These calculated values have been blurred a little, so none is exact.

According to approximate DFT-r2SCAN, the solute-vacancy binding energy (positive if they attract) for vacancy-assisted diffusion of substitutional In on Al sites in fcc Al equals 0.3 eV.
Our approximate DFT-HSE06 estimate of the top of the highest hop in which the guest moves for vacancy-assisted diffusion of substitutional Cl on O sites in wurtzite BeO (q=+3) (remark: The guest and the vacancy have formal charges of one sign, so they may repel, and be kept together only by the definition) is about 1.9 eV.
Approximate DFT-HSE06 | the Ga_{i}–Zn_{Ga} center in wurtzite GaN (remark: Zn_Ga–Ga_i(0) has rearranged away from the named sites) | binding energy (positive if they attract) (between neutral defects) | 4.12 eV
Approximate DFT-HSE06 migration barrier (along [0 0 1]) for interstitial F (F_{i}) diffusion in rutile SnO2 (q=-1): about 0.18 eV.
